Properties predicted by machine learning for known or invented materials.

At the ML-r²SCAN level, the rhombohedral MgGe2B12(11-20) surface (No. 146) shows a surface energy per unit area of 2.3 J m-2.